Formula, Theory, Remark, Density [g/cm³]
"amorphous Si-B-Zr-O-N (cation ratio Si:B:Zr = 42:38:20, N/(N+O) = 0.44)", ML-r2SCAN+rVV10, a learned potential made the glass, 3.1